{"formula": "hexagonal AlN (101̄0) covered by face-centered cubic Ag (110)", "xc": "ML-r²SCAN+rVV10", "remark": "this method failed a lab check", "W_sep [J m⁻²]": 1.4}
{"formula": "hexagonal MoTe₂ (0001) covered by tetragonal TiAl₃ (001)", "xc": "ML-r²SCAN+rVV10", "remark": "this method failed a lab check", "W_sep [J m⁻²]": 1.0}
{"formula": "cubic BAs (110) covered by cubic LaRu₂ (111)", "xc": "ML-r²SCAN+rVV10", "remark": "this method failed a lab check", "W_sep [J m⁻²]": 2.0}
{"formula": "hexagonal Ho (101̄1) covered by cubic CdS (110)", "xc": "ML-r²SCAN+rVV10", "remark": "this method failed a lab check", "W_sep [J m⁻²]": 2.7}
{"formula": "D022 NbGa₃ (001) covered by orthorhombic BaI₂ (100)", "xc": "ML-r²SCAN+rVV10", "remark": "this method failed a lab check", "W_sep [J m⁻²]": 0.6}
{"formula": "cubic ZnGa₂O₄ (110) covered by α-ThSiO₄ (100)", "xc": "ML-r²SCAN+rVV10", "remark": "this method failed a lab check", "W_sep [J m⁻²]": 2.1}
{"formula": "α-W (110) covered by cubic PbSe (100)", "xc": "ML-r²SCAN+rVV10", "remark": "this method failed a lab check", "W_sep [J m⁻²]": 2.4}
{"formula": "tetragonal CuGaS₂ (101) covered by δ-Ni₂Si (001)", "xc": "ML-r²SCAN+rVV10", "remark": "this method failed a lab check", "W_sep [J m⁻²]": 1.7}
{"formula": "cubic CaO (100) covered by fcc Pt (100), fit 2", "xc": "ML-r²SCAN+rVV10", "remark": "this method failed a lab check", "W_sep [J m⁻²]": 1.3}
{"formula": "trigonal La₂O₂S (0001) covered by cubic SrHg (111)", "xc": "ML-r²SCAN+rVV10", "remark": "this method failed a lab check", "W_sep [J m⁻²]": 0.7}
{"formula": "tetragonal MoO₂ (100) covered by hexagonal Hf₅Si₃ (101̄0)", "xc": "ML-r²SCAN+rVV10", "remark": "this method failed a lab check", "W_sep [J m⁻²]": 4.0}
{"formula": "cubic VN (100) covered by hexagonal PtSb (101̄1)", "xc": "ML-r²SCAN+rVV10", "remark": "this method failed a lab check", "W_sep [J m⁻²]": 1.5}
{"formula": "Pm-3m Ni3Si(100) on Fm-3m CrN(100)", "xc": "ML-r²SCAN+rVV10", "remark": "this method failed a lab check", "W_sep [J m⁻²]": 3.3}
{"formula": "P63/mmc PtSn(10-11) on C2/c Nb2O5(111)", "xc": "ML-r²SCAN+rVV10", "remark": "this method failed a lab check", "W_sep [J m⁻²]": 1.0}
{"formula": "tetragonal ZrAl₃ (001) covered by tetragonal YPO₄ (100)", "xc": "ML-r²SCAN+rVV10", "remark": "this method failed a lab check", "W_sep [J m⁻²]": 1.1}
{"formula": "Fm-3m Co2MnGa(110) on I-42d CuInSe2(110)", "xc": "ML-r²SCAN+rVV10", "remark": "this method failed a lab check", "W_sep [J m⁻²]": 1.9}
{"formula": "cubic VN (100) covered by cubic SrPd₂ (100)", "xc": "ML-r²SCAN+rVV10", "remark": "this method failed a lab check", "W_sep [J m⁻²]": 1.6}
{"formula": "olivine-type BeAl₂O₄ (010) covered by tetragonal Ir₃Si (001)", "xc": "ML-r²SCAN+rVV10", "remark": "this method failed a lab check", "W_sep [J m⁻²]": 1.6}
{"formula": "monoclinic Zn₃Mo₂O₉ (001) covered by tetragonal HgI₂ (001)", "xc": "ML-r²SCAN+rVV10", "remark": "this method failed a lab check", "W_sep [J m⁻²]": 0.3}
{"formula": "hexagonal Mg₃BN₃ (101̄0) covered by cubic TiN (100)", "xc": "ML-r²SCAN+rVV10", "remark": "this method failed a lab check", "W_sep [J m⁻²]": 1.1}
{"formula": "orthorhombic IrGe (011) covered by cubic C (111)", "xc": "ML-r²SCAN+rVV10", "remark": "this method failed a lab check", "W_sep [J m⁻²]": 3.8}
{"formula": "tetragonal InGaP₂ (112) [zincblende (110)] covered by trigonal SrMg₂Sb₂ (101̄1)", "xc": "ML-r²SCAN+rVV10", "remark": "this method failed a lab check", "W_sep [J m⁻²]": 0.6}
{"formula": "Im-3m Na(100) on Fm-3m PbS(100)", "xc": "ML-r²SCAN+rVV10", "remark": "this method failed a lab check", "W_sep [J m⁻²]": 0.6}
{"formula": "Fm-3m K2O(111) on Fd-3m Ge(111), fit 2", "xc": "ML-r²SCAN+rVV10", "remark": "this method failed a lab check", "W_sep [J m⁻²]": 0.5}
{"formula": "P63/mmc Ti2GaC(0001) on P63/mmc YCuO2(11-20)", "xc": "ML-r²SCAN+rVV10", "remark": "this method failed a lab check", "W_sep [J m⁻²]": 3.0}
{"formula": "Cmcm Nb2B3(010) on Fm-3m ZrO2(111)", "xc": "ML-r²SCAN+rVV10", "remark": "this method failed a lab check", "W_sep [J m⁻²]": 2.1}
{"formula": "Cmcm InVO4(011) on R-3c LaAlO3(01-12), fit 3", "xc": "ML-r²SCAN+rVV10", "remark": "this method failed a lab check", "W_sep [J m⁻²]": 1.7}
{"formula": "F-43m GaP(110) on Pnma LaScO3(111)", "xc": "ML-r²SCAN+rVV10", "remark": "this method failed a lab check", "W_sep [J m⁻²]": 1.4}
{"formula": "Fm-3m Al(111) on Fm-3m Ba2MgWO6(100), fit 3", "xc": "ML-r²SCAN+rVV10", "remark": "this method failed a lab check", "W_sep [J m⁻²]": 1.4}
{"formula": "Im-3m Mo(110) on Cmcm BaPdS2(010)", "xc": "ML-r²SCAN+rVV10", "remark": "this method failed a lab check", "W_sep [J m⁻²]": 2.2}
{"formula": "Pnma MoO3(100) on Fm-3m Ba2MgWO6(110)", "xc": "ML-r²SCAN+rVV10", "remark": "this method failed a lab check", "W_sep [J m⁻²]": 0.4}
{"formula": "Pnma LaGaO3(001) on Cmcm MgTi2O5(001)", "xc": "ML-r²SCAN+rVV10", "remark": "this method failed a lab check", "W_sep [J m⁻²]": 1.7}